A fitted model's guesses.

ML-r2SCAN+U run on trigonal Fe₃B₇O₁₃I boracite, at 300 kelvin finished: four-phonon scattering as a percentage of all scattering of heat-carrying phonons = 4.48
ML-HSE06+SOC run on Ge0.875Sn0.125/Si0.03125Ge0.96875 on Si0.75Ge0.25(001) finished: estimated bandgap of the first layer = 0.247 eV
ML-r2SCAN meta-GGA run on Co2PdCu2 (P4/nmm) finished: lowest principal unscreened plasma frequency = 5.43 eV
ML-r2SCAN+rVV10 shifted to the HSE06 gap run on CsCrBi₂TeS₆ (P6₃) finished: ideal solar cell efficiency for a 0.5 μm thick absorber with direct absorption only = 19.6 %